Rough figures, taken from calculations and perturbed at random

HfO2 [Pca21], F on O's site next to a vacancy of Hf by approximate hybrid DFT (HSE06) (remark: the host may rearrange around F_O–v_Hf(0); F_O–v_Hf can rearrange into a lower defect; v_Hf(0) can rearrange into a lower defect; the host may rearrange around v_Hf(0); v_Hf can rearrange into a lower defect) → pairing energy for neutral pair from neutral constituents (isolated defects minus complex) 5 eV